Estimated by a model fitted to DFT

Task: estimate the ML-predicted r2SCAN+rVV10 result for P63/mmc NiSb(0001) on C2/c ZnSiO3(100) (remark: this method failed a lab check: work of separation).
Answer: separation work 1.72 J/m²

Q: What does ML-predicted r2SCAN+rVV10 give for Fm-3m Cu(100) on Fd-3m MgCu2(111)?
A: The separation work is 3.24 J/m².

Task: estimate the ML-predicted r2SCAN+rVV10 result for CsCl-type PrCd(110) on tetragonal CaHCl(001) (remark: this method failed a lab check: work of separation).
Answer: separation work 0.39 J/m²

Task: estimate the ML-predicted r2SCAN+rVV10 result for tetragonal Ir3Si(110) on fcc Cu(111).
Answer: separation work 4.12 J/m²

Q: What does ML-predicted r2SCAN+rVV10 give for NaCl-type HoS(100) on D022 NbGa3(001)?
A: The separation work is 2.14 J/m².

Task: estimate the ML-predicted r2SCAN+rVV10 result for monoclinic CuAl(10-1) on orthorhombic CuTe(001).
Answer: separation work 0.81 J/m²

Task: estimate the ML-predicted r2SCAN+rVV10 result for Ga(010) on MoB(110) (α-MoB structure) (remark: this method has passed no lab check, and failed one on pairs that react).
Answer: ideal work of separation (W_sep) 2.52 J/m²

Q: What does ML-predicted r2SCAN+rVV10 give for cubic Li2Se(111) on cubic AlSb(111)B?
A: The separation work is 0.63 J/m².

Q: What does ML-predicted r2SCAN+rVV10 give for fcc Pt(100) on cubic Laves phase YNi2(111)?
A: The separation work is 4.68 J/m².

Q: What does ML-predicted r2SCAN+rVV10 give for tetragonal Ti5Se4(100) on orthorhombic antiperovskite Sr3SiO(100) (remark: this method failed a lab check: work of separation)?
A: The separation work is 0.65 J/m².

Task: estimate the ML-predicted r2SCAN+rVV10 result for Im-3m Li(110) on I4/mmm TiAl3(112).
Answer: separation work 1.64 J/m²

Q: What does ML-predicted r2SCAN+rVV10 give for hexagonal CuAlO2(11-20) on orthorhombic SrCO3(001)?
A: The separation work is 1.22 J/m².

Task: estimate the ML-predicted r2SCAN+rVV10 result for stannite Cu2CdGeTe4(001) on orthorhombic PtO2(110).
Answer: separation work 1.06 J/m²

Q: What does ML-predicted r2SCAN+rVV10 give for monoclinic Nb6C5(021) on orthorhombic CrB(111)?
A: The separation work is 3.51 J/m².

Task: estimate the ML-predicted r2SCAN+rVV10 result for rock-salt MgO(100) on rhombohedral Cs2O(10-14).
Answer: separation work 0.6 J/m²

Task: estimate the ML-predicted r2SCAN+rVV10 result for hexagonal NbN(10-10) on tetragonal Ni2B(101).
Answer: separation work 2.49 J/m²

Task: estimate the ML-predicted r2SCAN+rVV10 result for I4/mmm NbPd3(112) on Fm-3m K2Te(111) (remark: this method failed a lab check: work of separation).
Answer: separation work 0.98 J/m²

Q: What does ML-predicted r2SCAN+rVV10 give for Ir(001) bonded to TiAl-terminated Ti3AlC(111) (remark: this method has passed no lab check, and failed one on pairs that react)?
A: The ideal work of separation (W_sep) is 6.42 J/m².

Q: What does ML-predicted r2SCAN+rVV10 give for orthorhombic Cu2GeTe3(010) on orthorhombic K2Se3(100) (remark: this method failed a lab check: work of separation)?
A: The separation work is 0.57 J/m².

Q: What does ML-predicted r2SCAN+rVV10 give for tetragonal ScPO4(100) on cubic K2SiF6(111)?
A: The separation work is 0.3 J/m².

Task: estimate the ML-predicted r2SCAN+rVV10 result for cubic Ir(111) on orthorhombic SrSi6N8(100) (remark: this method failed a lab check: work of separation).
Answer: separation work 2.67 J/m²

Q: What does ML-predicted r2SCAN+rVV10 give for cubic HfRu(110) on tetragonal Ga2AsP(100) [zincblende (110)] (remark: this method failed a lab check: work of separation)?
A: The separation work is 2.77 J/m².

Task: estimate the ML-predicted r2SCAN+rVV10 result for hexagonal Zn(0001) on cubic YPt3(111).
Answer: separation work 2.47 J/m²

Task: estimate the ML-predicted r2SCAN+rVV10 result for hexagonal Ru(0001) on orthorhombic BaCu2Se2(101) (remark: this method failed a lab check: work of separation).
Answer: separation work 2.43 J/m²